Values estimated by a neural network for real and hypothetical materials (not first-principles results):

## C11H16N2O3 (space group P-1), N–H exchange defect, charge: 0
ML-DFT (r2SCAN) results
energy cost of swapping two nearby atoms: 0.59 eV

## monolayer MoSe2/Cu (100) interface
ML-r2SCAN+rVV10 with HSE06 band edges results
remark: this method failed a lab check
Schottky barrier Φn: 0.67 eV

## Mg6Ir3Zn (space group C2/m), (110) face
ML-DFT (r2SCAN) results
E_surf: 1.19 J/m^2

## PtBi contact on AlGaAs2 (110)
ML-r2SCAN with HSE06 band edges results
remark: this method failed a lab check
Schottky barrier Φn: 1.04 eV

## Sc2Mo2N3 (space group C2/m), (31-1) face
an ML model of the study of adsorption in HSE06 (starting from r2SCAN's structures) results
HSE06 ΔE_ads(H): -0.98 eV

## KLaMo2O8 (space group P21212)
ML-DFT (r2SCAN) results
optical permittivity ε_opt: 3.43

## Y3Mg10Fe4Ag5Ir2 (space group Cm)
ML-DFT (r2SCAN) results
estimated bandgap energy: 0.00 eV

## monolayer InSe on VS2
ML-r2SCAN+rVV10 results
work of separation without relaxation: 0.25 J/m^2

## amorphous Al-Si-O-N (cation ratio Al:Si = 73:27, N/(N+O) = 0.24)
ML-DFT (r2SCAN) results
remark: a learned potential made the glass
energy of formation per atom: -2.56 eV per atom

## pirquitasite (Ag2ZnSnS4) (space group I-4), substitutional Dy on the Ag site
ML-hybrid DFT (HSE06) results
remark: further charges may be stable; 4f levels left out
charge-state transition level (1+/0) referenced to the VBM: 1.48 eV

## NaLaGe4 (space group I-4m2), (110) surface
ML-DFT (r2SCAN) results
workfunction: 3.67 eV

## GaAs0.1875Sb0.8125/In0.25Al0.75As0.5Sb0.5 on GaSb(110)
ML-HSE06 + spin-orbit coupling results
remark: this method failed a lab check
valence-band edge of GaAs0.1875Sb0.8125 above that of In0.25Al0.75As0.5Sb0.5: 0.51 eV